Predictions of a model fitted to DFT for materials that may not exist.

According to ML-r²SCAN, Nb3CsO6 [Cm, #8] has a F_vib(50 K) of 62.2 meV per atom.

At the ML-r2SCAN shifted to the HSE06 gap level, V2YbRb3S8 [P-3m1, #164] shows an optical absorption edge at 1 μm⁻¹ (direct transitions only) of 1.87 eV.